1. Cs2MgGeTe4 (space group I-42m, #121): ML-HSE predicted VBM–CBM gap 1.58 eV
2. MgAs2O5 (space group P-1, #2): ML-HSE predicted VBM–CBM gap 4.87 eV
3. TlFe2(VS4)2 (space group C2/c, #15): ML-HSE predicted VBM–CBM gap 0.96 eV
4. TlPF6 (thallous hexafluorophosphate) (space group Pnma, #62): ML-DD-RSH-CAM with spin-orbit coupling predicted VBM–CBM gap 9.69 eV
5. YbLaBr6 (space group R3, #146): ML-HSE predicted VBM–CBM gap 2.53 eV
6. Ba2ZnCoO4 (space group Pmma, #51): ML-HSE predicted VBM–CBM gap 3.13 eV
7. Cs2PbCd2S4 (space group C2/m): ML-HSE predicted VBM–CBM gap 2.55 eV
8. LiCuAs (space group P-62m, #189): ML-HSE predicted VBM–CBM gap 0.00 eV